Pt₃Sn(111)/1L Sb₂Te₃ / ML-r2SCAN+rVV10 with HSE06 band edges (remark: this method failed a lab check) / n-type Schottky barrier height 0.0 eV
NbGaSi in Cmcm, no. 63, (151) face / an ML model of the study of adsorption in HSE06+D4 (starting from r2SCAN's structures) / HSE06+D4 adsorption energy of oxygen -1.0 eV
BaAsAlS₄ in C2/m, no. 12 / ML-GW (G0W0@r2SCAN) / estimated band-gap energy 3.9 eV
crystalline Pt₃Nb deposited on a-HfO₂ / ML-r2SCAN meta-GGA (remark: a learned potential made the glass) / W_sep (unrelaxed) 3.0 J m⁻²
Pd₆PtIn₂ in Fmmm, no. 69, (010) face / ML-r2SCAN meta-GGA / work function 4.8 eV
Rb₇LiPb₈O₁₂ in P1, no. 1 / ML-PBE0 / high-frequency dielectric constant ε∞ 3.9
Y₂Ga₃Ge in Pmm2, no. 25 / ML-r2SCAN meta-GGA / shear modulus μ 58 GPa
Ga2Hf in Cmcm / ML-r2SCAN meta-GGA / plasma energy 4.6 eV
BaBeP₂O₇ in P-1, no. 2 / ML-r2SCAN meta-GGA / ΔHf -2.9 eV atom⁻¹
TbPS₃ in R3m, no. 160, neutral vacant sulfur site (VS), S-rich limit / ML-r2SCAN+rVV10 / formation energy E_f 1.7 eV
Sc₃Cu₃O in Fd-3m, no. 227 / ML-r2SCAN meta-GGA / ΔHf -1.1 eV atom⁻¹
Li₂BaMg₂GeTe₂ in R-3m, no. 166 / ML-r2SCAN meta-GGA / shear modulus μ 26 GPa
MgPd on c-BN(001) / ML-r2SCAN with HSE06 band edges (remark: this method failed a lab check) / n-type Schottky barrier height 3.1 eV
NbGa₃ on top of α-Ga₂O₃(0001) / ML-r2SCAN with HSE06 band edges (remark: this method failed a lab check) / n-type Schottky barrier height 1.0 eV
LiPdTi₂F₁₁ in C2/m, no. 12, (100) face, from the bulk band edges / ML-HSE06 hybrid DFT / ionization energy 9.4 eV
platinum monoxide in P4₂/mmc, no. 131, temp. 300 K / ML-r2SCAN meta-GGA / phonon thermal conductivity of the isotopically pure crystal 104 W m⁻¹ K⁻¹